A fitted model's guesses for possibly hypothetical materials:

ML-r2SCAN+rVV10 run on Y3Mg2S6 (C2/m) finished: Drude plasma energy ħΩ_p = 2.86 eV
ML-r2SCAN run on Pt2Sc (I4/mmm) finished: Drude plasma energy ħΩ_p = 5.34 eV
ML-r2SCAN run on Sc3Co3Al8 (Immm) finished: Drude plasma energy ħΩ_p = 2.67 eV
ML-r2SCAN run on Mo3AuGe (Imma) finished: Drude plasma energy ħΩ_p = 3.75 eV
ML-r2SCAN run on Co3Te20Ir9 (Pmm2) finished: Drude plasma energy ħΩ_p = 1.91 eV
ML-r2SCAN run on Co2MgSc2 (Immm) finished: Drude plasma energy ħΩ_p = 2.47 eV
ML-r2SCAN run on Ga2Ta5As (Fmmm) finished: Drude plasma energy ħΩ_p = 3.05 eV
ML-r2SCAN run on GaNiV6 (Pm-3) finished: Drude plasma energy ħΩ_p = 2.64 eV
ML-r2SCAN run on Hf3Ni5Te8Au4 (F-43m) finished: Drude plasma energy ħΩ_p = 1.17 eV
ML-r2SCAN run on Ba2GeSe (Cmcm) finished: Drude plasma energy ħΩ_p = 1.48 eV
ML-r2SCAN run on GaCu3Ca4 (Amm2) finished: Drude plasma energy ħΩ_p = 3.82 eV
ML-r2SCAN run on SnGa12Zn4Al7 (Fmmm) finished: Drude plasma energy ħΩ_p = 7.85 eV
ML-r2SCAN run on Zn4MgYSi25 (Cmmm) finished: Drude plasma energy ħΩ_p = 2.39 eV
ML-r2SCAN run on IrCoV (Cmcm) finished: Drude plasma energy ħΩ_p = 3.49 eV
ML-r2SCAN run on Mn2GaPd4 (P1) finished: Drude plasma energy ħΩ_p = 3.13 eV
ML-r2SCAN run on Pd3Ir4Ga3Al2Ho12 (R-3m) finished: Drude plasma energy ħΩ_p = 2.70 eV